{"formula": "Ca₂YSbO₆", "sg": "R3", "xc": "ML-r2SCAN meta-GGA", "abs(d_h) [pC/N]": 5.6}
{"formula": "Ge₁₄H₂₂Cu₃O₁₆S₂", "sg": "P-1", "xc": "ML-r²SCAN+rVV10", "energy separation to the next valence band of the same spin [eV]": 0.12}
{"formula": "NiPd₂ZrO₆", "sg": "P2/m", "xc": "ML-r²SCAN+U", "DOS at the Fermi level [per eV per atom]": 0.15}
{"formula": "Na(110) on LiYF4(112) (scheelite structure)", "xc": "ML-r²SCAN+rVV10", "remark": "this method failed a lab check", "W_adh (upper limit 2 × metal surface energy) [J/m2]": 0.33}